Neural-network predictions for known or invented materials (not simulated directly).

Calculations on Cd4Y2La3Ca3Ba4Te16 (space group P-3m1) with ML-r²SCAN+rVV10 yield an unscreened free-carrier plasma energy ħω_p of 1.6 eV. With ML-r²SCAN, we obtain for Ag4FeGaMg15 (space group P4/nmm) an unscreened free-carrier plasma energy ħω_p of 5.0 eV. With ML-r²SCAN, we obtain for NaBa7(O2)8 (space group I4mm) an unscreened free-carrier plasma energy ħω_p of 1.0 eV. With ML-r²SCAN, we obtain for Sc2Ni4Ga3 (space group Cmce) an unscreened free-carrier plasma energy ħω_p of 3.4 eV. Calculations on Ba5Mg10Zn5Cu2Ru3 (space group C2/m) with ML-r²SCAN yield an unscreened free-carrier plasma energy ħω_p of 2.5 eV. Calculations on AlV4Zr (space group R3m) with ML-r²SCAN yield an unscreened free-carrier plasma energy ħω_p of 2.4 eV. With ML-r²SCAN, we obtain for Ba3SrZn2Sb6Pd8 (space group P-4m2) an unscreened free-carrier plasma energy ħω_p of 3.6 eV. With ML-r²SCAN, we obtain for Ir3Ni14Zn7Sc9Ca3 (space group Pm) an unscreened free-carrier plasma energy ħω_p of 2.8 eV. With ML-r²SCAN, we obtain for WSc4Lu2Ce2N9 (space group R3m) an unscreened free-carrier plasma energy ħω_p of 2.4 eV. Calculations on Zr4N2BiS (space group P-6m2) with ML-r²SCAN yield an unscreened free-carrier plasma energy ħω_p of 4.6 eV. Calculations on Sn2YLa3 (space group Ibam) with ML-r²SCAN yield an unscreened free-carrier plasma energy ħω_p of 2.1 eV. With ML-r²SCAN+rVV10, we obtain for Cr4SiTe2Se (space group P2/m) an unscreened free-carrier plasma energy ħω_p of 2.5 eV. Calculations on Ag4CuAl2 (space group R-3m) with ML-r²SCAN yield an unscreened free-carrier plasma energy ħω_p of 7.6 eV. With ML-r²SCAN, we obtain for BiZn2 (space group Imma) an unscreened free-carrier plasma energy ħω_p of 5.6 eV. With ML-r²SCAN, we obtain for DyPd2Si (space group Pnma) an unscreened free-carrier plasma energy ħω_p of 2.5 eV. With ML-r²SCAN, we obtain for Pd11CoTi4 (space group Amm2) an unscreened free-carrier plasma energy ħω_p of 2.6 eV.